Approximate values from a learned model (not calculations).

compound & functional & remark & Young's modulus [GPa] \\
\hline
amorphous Si55Br38O7 (mass density 2.878 g cm⁻³) & ML-r²SCAN+rVV10 & a learned potential made the glass & 92 \\
amorphous Te66Si24Sb10 & ML-r²SCAN+rVV10 & a learned potential made the glass & 17.2 \\
amorphous P74H26 (mass density 1.910 g cm⁻³) & ML-r²SCAN+rVV10 & a learned potential made the glass & 39.2 \\
amorphous Fe56Hf18Al14Sb12 & ML-r2SCAN meta-GGA & a learned potential made the glass; the modulus is about 15% above a fully relaxed glass's & 109 \\